Estimates, from a fitted model

Table. ML-estimated volume per atom [Å³].
B10H7ClN4 = 10.62
LaSbS2I2 (No. 14) = 31.6
Se2Pd3In2 = 19.28
Cu5H15S3N3O15F5 = 9.91
DyScS3 = 21.0
Ba3InP3 = 31.4
TlGdS2 = 26.2
AlHg2AsCl4 = 28.2
CaO11Ta2V2 = 14.24
Rb2LiNbO4 = 18.13
BaAg2SiS4 = 22.8
CsSrRhC2O7 = 14.43
DyCoAsO (P4/nmm) = 15.49
PtSb2Br2O3 = 21.2
GdPdZn = 19.87
Ag2SnHgMoO7 = 14.10
CaAu2B2 (No. 154) = 15.41
CsZnBAs2O8 (P-1) = 15.15
W2CoPt2 = 14.27
Cs3CdI5 = 48.3
SmAs3C3NClO13 = 16.19
NaH6C3N5 = 9.91
LiNa2P3H2O10 = 11.40
Sb0.96Bi0.04I3 = 42.1
Sr0.96Ce0.04MnGe (No. 129) = 24.4
ZnIn2H4SeO9 = 10.65
Cu3O18S6Tl2 = 13.80
BaPLi2CO5 = 12.19
YbMn1.6Ba0.4Sb2 = 27.1
H7Ti4Cl3O = 11.46
AuSe2Cl (No. 14) = 24.7
InRuS4 (No. 14) = 19.09